Machine-learning estimates, not calculations

Task: estimate the ML-HSE06 result for the Ni–Y complex (Ni(Zr)–Y(Zr)) in monoclinic zirconium(IV) oxide (P2₁/c, monoclinic).
Answer: pair binding energy ((Ni(Zr)–Y(Zr))• formed from Ni(Zr)• + Y(Zr)×, positive if bound) 0.81 eV

Q: What does ML-predicted HSE06 give for the Ge–C complex (Ge(Si)–Cᵢ) in 3C-carborundum (F-43m, cubic)?
A: The pair binding energy ((Ge(Si)–Cᵢ)′ formed from Ge(Si)× + Cᵢ′, positive if bound) is -0.17 eV.